Approximate values from a learned model for materials that may not exist (not calculations)

With ML-HSE06, we obtain for the (0001) surface plane of lithium bismuth zinc fluoride (LiBiZnF6) in No. 163 (from the bulk band edges) a valence band maximum below the vacuum level of 7.58 eV.

Calculations on hexagonal LiPd (10-10)/fluorite-type UN2 (110) with ML-r²SCAN+rVV10 with HSE06 band edges (remark: this method failed a lab check) yield an n-SBH of 0.39 eV.

With ML-HSE06, we obtain for phosphorus-site oxygen (OP) in ordered GaAs0.875P0.125 in No. 216 (remark: further charges may be stable) a (1+/0) defect level above the top of the valence band of 0.81 eV.

With ML-r2SCAN, we obtain for the (100) surface plane of Ir3BaIn2 intermetallic in No. 55 a vacuum work function of 3.08 eV.

With ML-r²SCAN+rVV10, we obtain for amorphous Si54Zr36B10 oxynitride with 47% N (remark: a learned potential made the glass) a formation energy per atom (E_form) of -2.20 eV per atom.

With ML-r2SCAN, we obtain for cobalt boride (Co6B) in No. 127 a ρ(300 K) of 21.8 μΩ-cm.

With ML-r²SCAN and r²SCAN+rVV10, we obtain for rubidium gallium sulfide (Rb4Ga2S5) in No. 2 a total (electronic + ionic) dielectric constant of 7.7.

Calculations on largely disordered Lu3Zr on amorphous ZrO2 with ML-r2SCAN (remark: a learned potential made the glass; this method failed a lab check) yield an effective work function of 3.51 eV.